rhombohedral MgBi2S4 (R-3m, No. 166) was studied in ML-r²SCAN+rVV10, where its predicted band gap E_g equals 1.47 eV.
The (211) surface of Cr2Al3 (P4132) was studied in ML-RPBE, where its E_ad of C using RPBE equals 1.68 eV.
Within ML-r²SCAN, the cubic Pb3InC (110) surface (Pm-3m, No. 221) is found to have a vacuum work function of 3.72 eV.
Fm-3m Mg2Ge(111) on Pmc21 AlInN2(010) [wurtzite (10-10)] was studied in ML-r²SCAN+rVV10 (remark: this method failed a lab check), where its ideal work of separation equals 1.68 J m-2.